Estimates for ideal, clean interfaces

1. Cu (111) [Fm-3m] grown on ZrTe2 (0001) [P-3m1]: surrogate r²SCAN+rVV10 work of separation 1.15 J/m²
2. CrO2 (100) [P42/mnm] grown on NbO (100) [Pm-3m]: surrogate r²SCAN+rVV10 work of separation 3.71 J/m²
3. Nb (100) [Im-3m] grown on ScVO4 (110) [I41/amd]: surrogate r²SCAN+rVV10 (remark: this method failed a lab check: work of separation) work of separation 2.14 J/m²
4. Zr3AlN (010) [Cmcm] grown on HfSiO4 (101) [I41/amd]: surrogate r²SCAN+rVV10 (remark: this method failed a lab check: work of separation) work of separation 2.25 J/m²